Rough figures, taken from calculations and perturbed at random

According to approximate DFT-HSE06, Sn on Si's site next to interstitial Ni in diamond cubic Si in Fd-3m (remark: Sn_Si–Ni_i(0) is lower with its parts further apart) has an association energy for neutral defects (positive means attraction) of -0.59 eV.

At the approximate DFT-HSE06 level, a Li-for-Ga substitution adjacent to a Mg-for-Ga substitution in GaN (remark: the host may rearrange around Li_Ga–Mg_Ga(0)) shows a (-/0) thermodynamic transition level above the valence band edge of 0.94 eV.

According to approximate DFT-HSE06, a C-for-O substitution adjacent to a H interstitial in alpha-Al₂O₃ (remark: the host may rearrange around C_O–H_i(-3)) has a (3-/-) thermodynamic transition level below the conduction band edge of 0 eV.

According to approximate DFT-HSE06, a Be-for-Ga substitution adjacent to an In-for-Ga substitution in beta-Ga₂O₃ has an association energy for Be_Ga⁰ + In_Ga⁰ → (Be_Ga-In_Ga)⁰ (positive means attraction) of -0.13 eV.

According to approximate DFT-HSE06, a Sc-for-Hf substitution adjacent to a Sc-for-Hf substitution in ordered Hf₀.₅Zr₀.₅O₂ in Pc, monoclinic (chemically ordered alloy) (remark: the host may rearrange around Sc_Hf–Sc_Hf(+1); the host may rearrange around Sc_Hf(+1)) has an association energy for Fermi level at the host's own trapped hole's level (positive means attraction) of 1.23 eV.

According to approximate DFT-r2SCAN, Na hopping between interstitial positions in bixbyite Y₂O₃ in Ia3̄, cubic (q = +1) has a ΔE_m for 3D migration of 0.77 eV.

According to approximate DFT-HSE06, S on C's site next to a vacancy of Si in 4H-SiC in P63mc (remark: S_C–v_Si can rearrange into a lower defect; v_Si can rearrange into a lower defect) has an association energy for S_C⁺ + V_Si³⁻ → (S_C-V_Si)²⁻ (positive means attraction) of 5.72 eV.

According to approximate DFT-HSE06, Nb on Hf's site next to interstitial N in monoclinic HfO2 in P21/c (remark: Nb_Hf–N_i(-3) can rearrange into a lower defect; Nb_Hf–N_i can rearrange into a lower defect; N_i(-3) can rearrange into a lower defect; the host may rearrange around N_i(-3); N_i can rearrange into a lower defect) has an association energy for Nb_Hf⁰ + Nᵢ³⁻ → (Nb_Hf-Nᵢ)³⁻ (positive means attraction) of -0.05 eV.

According to approximate DFT-r2SCAN, La hopping between interstitial positions in monoclinic ZrO₂ in P2₁/c, monoclinic (q = +3) has a migration barrier along [1 1̄ 0] of 2.39 eV.

At the approximate DFT-HSE06 level, B hopping between interstitial positions in GaAs (q = +1) shows a ΔE_m for 3D migration of 1.32 eV.

According to approximate DFT-HSE06, Y on Al's site next to a vacancy of Al in wurtzite AlN in P63mc (remark: Y_Al–v_Al can rearrange into a lower defect; v_Al can rearrange into a lower defect) has an association energy for Y_Al⁰ + V_Al²⁻ → (Y_Al-V_Al)²⁻ (positive means attraction) of 0.44 eV.

According to approximate DFT-HSE06, Zn on In's site next to Zn on In's site in bixbyite In2O3 in Ia-3 (remark: the host may rearrange around Zn_In–Zn_In(+2); the host may rearrange around Zn_In(+1)) has an association energy for Fermi level at the host's own trapped hole's level (positive means attraction) of 1.04 eV.